Machine-learning estimates, not calculations

Crystal, Symmetry, System, Theory, Result
Si, -, complex of a carbon interstitial defect and substitutional palladium, ML-estimated HSE06, association energy (isolated defects minus complex) for Pd_Si⁻¹ + C_i⁰ -> (Pd_Si–C_i)⁻¹ 1.71 eV
monoclinic ZrO2, #14, complex of a carbon interstitial defect and a molybdenum substitutional on zirconium, ML-HSE06, association energy (isolated defects minus complex) for neutral pair from neutral constituents 1.27 eV
θ-Al2O3, -, complex of a silicon substitutional on oxygen and a selenium substitutional on oxygen, ML-estimated HSE06, association energy (isolated defects minus complex) for E_F at the CBM 0.73 eV
rhombohedral perovskite LaAlO3, -, complex of an iron interstitial defect and a scandium substitutional on aluminum, ML-HSE06, association energy (isolated defects minus complex) for Sc_Al⁰ + Fe_i⁺² -> (Sc_Al–Fe_i)⁺² 0.26 eV